Properties predicted by machine learning for materials that may not exist (not first-principles results):

According to ML-HSE06 hybrid DFT, fluorine incorporated on the oxygen sublattice in GeSe₂O₆ [No. 14] (remark: further charges may be stable) has a (0/+) thermodynamic transition level above the valence band edge of 2.75 eV.
According to ML-HSE06 hybrid DFT, antisite selenium on the gallium sublattice in Ga₂Se₂S [No. 109] (remark: further charges may be stable) has a (0/+) thermodynamic transition level above the valence band edge of 0.79 eV.
According to ML-r²SCAN with HSE06 band edges, Br on Se's site in BiRhSe [P213] (remark: further charges may be stable) has a (0/+) thermodynamic transition level above the valence band edge of 0.68 eV.
According to ML-r²SCAN with HSE06 band edges, Mn on Zr's site in Zr2WO4(PO4)2 [Pbcn] (remark: further charges may be stable) has a (0/+) thermodynamic transition level above the valence band edge of 0.85 eV.
At the ML-r²SCAN with HSE06 band edges level, yttrium incorporated on the calcium sublattice in CaZnC₂O₆ [No. 148] (remark: further charges may be stable) shows a (0/+) thermodynamic transition level above the valence band edge of 5.11 eV.
According to ML-HSE06 hybrid DFT, niobium incorporated on the zirconium sublattice in PZT 50/50 [No. 99] (remark: further charges may be stable) has a (0/+) thermodynamic transition level above the valence band edge of 2.98 eV.
According to ML-HSE06 hybrid DFT, zirconium incorporated on the yttrium sublattice in CuYSe₂ [No. 12] (remark: further charges may be stable) has a (0/+) thermodynamic transition level above the valence band edge of 1.28 eV.
At the ML-DD-RSH-CAM level, F vacancy in CaLaTaO4F2 [C2/c] (remark: further charges may be stable) shows a (0/+) thermodynamic transition level above the valence band edge of 6.34 eV.
According to ML-HSE06 hybrid DFT, a tellurium vacancy defect in Li₈P₂Te [No. 109] (remark: further charges may be stable) has a (0/+) thermodynamic transition level above the valence band edge of 1.33 eV.
At the ML-HSE06 hybrid DFT level, nickel incorporated on the yttrium sublattice in GaY₃O₆ [No. 148] (remark: further charges may be stable) shows a (0/+) thermodynamic transition level above the valence band edge of 0.91 eV.
At the ML-HSE06 hybrid DFT level, Pr on Mg's site in Mg5CdO6 [C2/m] (remark: further charges may be stable; 4f levels left out) shows a (0/+) thermodynamic transition level above the valence band edge of 4.55 eV.
At the ML-HSE06 hybrid DFT level, antisite antimony on the magnesium sublattice in ordered Mg₀.₇₅Zn₀.₂₅Sb [No. 4] (remark: further charges may be stable) shows a (0/+) thermodynamic transition level above the valence band edge of 0.72 eV.